Estimated by a model fitted to DFT

Formula, Space group, Case, Method, Remark, Result
monoclinic ZrO2, P21/c, W on Zr's site next to interstitial F, ML-HSE06, shallow levels aren't counted, (0/−) level relative to the valence band maximum 3.81 eV
Hf1 O2, Pca21, complex of substitutional Re on the Hf site and substitutional F on the O site (Re_Hf–F_O), ML-estimated HSE06, shallow levels aren't counted, (4+/3+) level relative to the valence band maximum 1.97 eV